Machine-learning estimates, not calculations

When Fddd TiSi2(010) on F-43m CdS(111)A is calculated with ML-predicted r2SCAN+rVV10 (remark: this method failed a lab check: work of separation), the ideal work of separation is 1.2 J m-2.
When Re(0001) on top of Ti-ended 211 MAX-type Ti2SC(0001) is calculated with ML-predicted r2SCAN+rVV10 (remark: this method has passed no lab check, and failed one on pairs that react), the ideal work of separation is 5.09 J m-2.
We ran ML-predicted r2SCAN+rVV10 on a MoS2(0001) (P6_3/mmc)/BAs(110) (F-43m) junction and found that its ideal work of separation is 0.35 J m-2.
When a CdSe(0001)B (P6_3mc)/LaBO3(100) (Pnma) junction is calculated with ML-predicted r2SCAN+rVV10, the ideal work of separation is 0.67 J m-2.